Surrogate-model predictions

Task: estimate the estimated r²SCAN result for arsenic-vacancy-assisted migration of arsenic-site chlorine in gallium monoarsenide (F-43m) (zinc-blende, q = +3).
Answer: migration barrier 2.33 eV

Task: estimate the surrogate r²SCAN result for tungsten diffusing interstitially in cadmium(II) telluride (F-43m) (zinc-blende, q = +6).
Answer: migration barrier 1.82 eV

Q: What does estimated HSE06 give for As migration by the vacancy mechanism in AlN (P63mc) (wurtzite, on N's site, paired with a vacancy of N, charge +3)?
A: The migration barrier is 3.25 eV.

Task: estimate the ML-estimated HSE06 result for antimony diffusing interstitially in aluminium arsenide (F-43m) (zinc-blende, q = +3).
Answer: migration barrier 1.61 eV

Q: What does estimated HSE06 give for lutetium diffusing interstitially in boron nitride (P6_3/mmc) (hexagonal, q = +3)?
A: The migration barrier is 0.81 eV.

Q: What does estimated r²SCAN give for chromium diffusing interstitially in yttrium oxide fluoride (R-3m) (rhombohedral, q = +3)?
A: The migration barrier is 2.09 eV.

Task: estimate the surrogate r²SCAN result for nitrogen-vacancy-assisted migration of nitrogen-site hydrogen in titanium(III) nitride (Fm-3m) (rock-salt).
Answer: migration barrier 2.27 eV

Task: estimate the surrogate r²SCAN result for gallium diffusing interstitially in yttrium aluminium garnet (Ia-3d) (garnet, q = +3).
Answer: migration barrier 0.89 eV

Q: What does ML-predicted r²SCAN give for Co migration by the interstitial mechanism in Si (Fd-3m) (diamond-cubic, charge -1)?
A: The migration barrier is 0.46 eV.

Q: What does ML-estimated HSE06 give for bromine diffusing interstitially in silicon(IV) oxide (P3_221) (α-quartz, q = -1)?
A: The migration barrier is 0.23 eV.

Q: What does ML-predicted HSE06 give for vanadium diffusing interstitially in carbon (Fd-3m) (diamond-cubic, q = -1)?
A: The migration barrier is 3.39 eV.

Q: What does surrogate r²SCAN give for carbon-vacancy-assisted migration of carbon-site lithium in carborundum (P6_3mc) (4H, q = -3)?
A: The migration barrier is 3.91 eV.

Task: estimate the estimated r²SCAN result for Ta migration by the interstitial mechanism in Al2O3 (C2/m) (θ-phase, charge +5).
Answer: migration barrier 2.32 eV

Q: What does surrogate HSE06 give for bismuth diffusing interstitially in hafnium(IV) oxide (P2_1/c) (monoclinic, q = 0)?
A: The migration barrier is 1.97 eV.

Q: What does surrogate HSE06 give for hafnium diffusing interstitially in boron monoarsenide (F-43m) (zinc-blende, q = +4)?
A: The migration barrier is 2.62 eV.

Q: What does ML-estimated r²SCAN give for I migration by the vacancy mechanism in Si3N4 (P63/m) (β-phase, on N's site, paired with a vacancy of N, charge +1)?
A: The migration barrier is 5.04 eV.